## Ti(10-10) (P63/mmc)/SnO(001) (P4/nmm) contact
ML-r²SCAN+rVV10 with HSE06 band edges results
remark: this method failed a lab check
electron barrier: -0.02 eV

## Cu3Au(111) on top of ZrO2-terminated BaZrO3(001)
ML-r²SCAN+rVV10 results
remark: this method failed a lab check
work of separation: 1.04 J/m²

## amorphous Si52Al27Sr21 oxide
ML-r²SCAN+rVV10 results
remark: a learned potential made the glass
Young's modulus: 71 GPa

## Cd(0001)/ML GeS junction
ML-r²SCAN+rVV10 with HSE06 band edges results
remark: this method failed a lab check
electron barrier: 0.75 eV

## Cr3Hf/a-ZrO2
ML-r2SCAN results
remark: a learned potential made the glass; this method failed a lab check
effective work function: 3.86 eV

## Zn3Ta2O8 (space group C2/c), one tantalum and one zinc atom with their lattice sites swapped, charge: 0
ML-r2SCAN results
energy to exchange two nearby atoms: 2.16 eV

## K2Ba(NH2)4 (space group P1)
ML-HSE06 results
electronic permittivity: 2.62

## Zr3In/ZnS(001) Schottky contact
ML-r²SCAN with HSE06 band edges results
remark: this method failed a lab check
electron barrier: 0.92 eV

## Os(0001) on top of SrSnO3(001)
ML-r²SCAN+rVV10 results
remark: this method failed a lab check
work of separation: 2.26 J/m²

## Sr3Sc4O9(0001) slab (space group R-3)
ML-r²SCAN+rVV10 results
ionization energy: 2.69 eV

## amorphous Sn52Zn41Ga7 oxide
ML-r²SCAN+rVV10 results
remark: a learned potential made the glass
formation energy: -1.71 eV/atom

## Si0.79Hf0.21Ox glass
ML-r²SCAN+rVV10 results
remark: a learned potential made the glass
formation energy: -3.09 eV/atom

## YNb3(PO4)6 (space group R3), neutral V_O defect, in the oxygen-rich limit
ML-r2SCAN results
formation energy: 4.50 eV

## hafnium aluminum zirconium oxynitride glass (Hf0.52Al0.38Zr0.1O1.143N0.445)
ML-r²SCAN+rVV10 results
remark: a learned potential made the glass
formation energy: -2.94 eV/atom

## Zr2STe(0001) slab (space group P63/mmc)
ML-r2SCAN results
work function: 4.70 eV

## LiAcNpN3 (space group Cmcm)
ML-r2SCAN results
electron effective mass: 1.41 electron masses

## Nd2Zn(SO4)2(TeO3)2 (space group P-1)
ML-r2SCAN results
electronic permittivity: 3.29

## YTaO4 (space group P-1)
ML-r2SCAN results
electronic permittivity by r2SCAN: 4.37

## BaInAlSe4 (space group P4/nbm), (110) surface
an ML model of the study of adsorption in HSE06 (starting from r²SCAN+rVV10's structures) results
adsorption energy of O by HSE06: 1.78 eV

## CsTl2CrF6 (space group P-421m)
ML-r²SCAN+U results
predicted band gap: 3.60 eV

## aluminum hafnium oxynitride glass (Al0.68Hf0.32O0.664N0.664)
ML-r²SCAN+rVV10 results
remark: a learned potential made the glass
Young's modulus: 178 GPa

## Cs4SnSi2Se6 (space group C2)
ML-r2SCAN results
hole mass: 3.7 m_e

## Cs2LiYSb2 (space group Ibam)
ML-r²SCAN+rVV10 results
predicted band gap: 1.37 eV

## Li3AlP2 (space group Ibam)
ML-r2SCAN results
formation energy: -0.80 eV per atom